Values estimated by a neural network for materials that may not exist (not first-principles results).

According to ML-r2SCAN+rVV10, Na4PbSi2Se6 in C2 has an energy of formation of -1.0 eV per atom.
According to ML-r2SCAN, Ru3Zn4HfO16 in Fddd has an energy of formation of -1.4 eV per atom.
At the ML-r2SCAN+U level, SrCr7O9 in P4/mmm shows an energy of formation of -2.1 eV per atom.
According to ML-r2SCAN, Mn2IrTe6 in P1 has an energy of formation of -0.3 eV per atom.
At the ML-r2SCAN level, Mo2Tc4Mg5Pd2B2 in Cmmm shows an energy of formation of -0.2 eV per atom.
At the ML-r2SCAN+rVV10 level, Tl2HgCd2S4 in Ibam shows an energy of formation of -0.5 eV per atom.
At the ML-HSE06 level, As4Ni3Al5O16 in P1 shows an energy of formation of -2.1 eV per atom.
At the ML-r2SCAN+rVV10 level, Ga4Te3Se in P-1 shows an energy of formation of -0.4 eV per atom.